Machine-learning estimates for possibly hypothetical materials (not simulated directly)

Calculations on MnAl3Ge [I4/mmm] with ML-DFT (r2SCAN) yield an intensity reflection coefficient at 450 nm of 59 %. Calculations on SrCaLa2Rh [P4/mmm] with ML-DFT (r2SCAN) yield an intensity reflection coefficient at 450 nm of 50 %. Calculations on Ca2NiRhZn [Imm2] with ML-DFT (r2SCAN) yield an intensity reflection coefficient at 450 nm of 49 %. With ML-DFT (r2SCAN), we obtain for TaMn4Nb7V16Mo2 [I-43m] an intensity reflection coefficient at 450 nm of 57 %. Calculations on ordered Sn0.75Ge0.25Te [Amm2] with ML-r2SCAN+rVV10 yield an intensity reflection coefficient at 450 nm of 72 %. Calculations on ZrTa2NiAg [P4mm] with ML-DFT (r2SCAN) yield an intensity reflection coefficient at 450 nm of 54 %. Calculations on Pd8Ga2P [C2/m] with ML-DFT (r2SCAN) yield an intensity reflection coefficient at 450 nm of 50 %. Calculations on Na2Sr8Au2N9 [C2/m] with ML-r2SCAN+rVV10 yield an intensity reflection coefficient at 450 nm of 23 %. With ML-DFT (r2SCAN), we obtain for LaAuSi [Pnma] an intensity reflection coefficient at 450 nm of 47 %. Calculations on RaSr2PdO5 [Immm] with ML-DFT (r2SCAN) yield an intensity reflection coefficient at 450 nm of 17 %. Calculations on Y2Al3Cu3Ni [P-3m1] with ML-DFT (r2SCAN) yield an intensity reflection coefficient at 450 nm of 46 %. Calculations on La2GeSe [Pmmn] with ML-r2SCAN+rVV10 yield an intensity reflection coefficient at 450 nm of 33 %. Calculations on RbNbSe3 [Cmc2_1] with ML-r2SCAN+rVV10 yield an intensity reflection coefficient at 450 nm of 29 %. With ML-DFT (r2SCAN), we obtain for Zn3ZrRh4 [R-3m] an intensity reflection coefficient at 450 nm of 51 %. Calculations on Mg2ZrTi3Zn2 [Pmn2_1] with ML-DFT (r2SCAN) yield an intensity reflection coefficient at 450 nm of 55 %. With ML-DFT (r2SCAN), we obtain for Sr2Ag3PtGa4 [P-4m2] an intensity reflection coefficient at 450 nm of 63 %. Calculations on ZrV2Al [P4mm] with ML-DFT (r2SCAN) yield an intensity reflection coefficient at 450 nm of 54 %. With ML-DFT (r2SCAN), we obtain for NiAuZr2 [Imm2] an intensity reflection coefficient at 450 nm of 50 %. Calculations on TaTi5Pd3Ru4Au9 [Cmcm] with ML-DFT (r2SCAN) yield an intensity reflection coefficient at 450 nm of 59 %. Calculations on CoNbTe4 [Cmcm] with ML-r2SCAN+rVV10 yield an intensity reflection coefficient at 450 nm of 44 %. With ML-DFT (r2SCAN), we obtain for La6ZnN2 [I4/mmm] an intensity reflection coefficient at 450 nm of 52 %. With ML-DFT (r2SCAN), we obtain for Ta3Mn2Rh5C3N2 [Cm] an intensity reflection coefficient at 450 nm of 51 %. With ML-DFT (r2SCAN), we obtain for Sr2RhTi [Fm-3m] an intensity reflection coefficient at 450 nm of 49 %. Calculations on SrLiZr3CuTe8O4 [I-42m] with ML-r2SCAN+rVV10 yield an intensity reflection coefficient at 450 nm of 33 %. With ML-DFT (r2SCAN), we obtain for Mg2Ag5In5 [Pmmm] an intensity reflection coefficient at 450 nm of 76 %. Calculations on LaScIr [Pnma] with ML-DFT (r2SCAN) yield an intensity reflection coefficient at 450 nm of 44 %. Calculations on HfAuB4 [I4/mmm] with ML-DFT (r2SCAN) yield an intensity reflection coefficient at 450 nm of 44 %. Calculations on Y8Mg [Fmmm] with ML-DFT (r2SCAN) yield an intensity reflection coefficient at 450 nm of 51 %. Calculations on Ta21Ti3Au7NO7 [Pmm2] with ML-DFT (r2SCAN) yield an intensity reflection coefficient at 450 nm of 51 %. With ML-DFT (r2SCAN), we obtain for OAu [Imma] an intensity reflection coefficient at 450 nm of 28 %. With ML-DFT (r2SCAN), we obtain for Ni3RuPt [P3] an intensity reflection coefficient at 450 nm of 70 %. Calculations on Mg5Rh6Ga [Immm] with ML-DFT (r2SCAN) yield an intensity reflection coefficient at 450 nm of 50 %.